Neural-network predictions for known or invented materials:

trigonal MgHgZnF6 in #163 was studied in ML-r2SCAN meta-GGA (remark: without LO-TO splitting), where its highest phonon wavenumber at q = 0 (without LO–TO splitting) equals 500 cm^-1.
monoclinic Bi2Zr2Te7 in #12 was studied in ML-r2SCAN meta-GGA (remark: without LO-TO splitting), where its highest phonon wavenumber at q = 0 (without LO–TO splitting) equals 206 cm^-1.
monoclinic Be2Ge2PAs3 in #5 was studied in ML-r2SCAN meta-GGA (remark: without LO-TO splitting), where its highest phonon wavenumber at q = 0 (without LO–TO splitting) equals 565 cm^-1.
Within ML-r2SCAN meta-GGA, trigonal Na2Si(PO4)2 in #147 (remark: without LO-TO splitting) is found to have a highest phonon wavenumber at q = 0 (without LO–TO splitting) of 1246 cm^-1.